Values estimated by a neural network for materials that may not exist.

When Mg8ScTi3Zn12 (space group P2/m) is calculated with ML-r²SCAN, the formation energy is -0.16 eV per atom.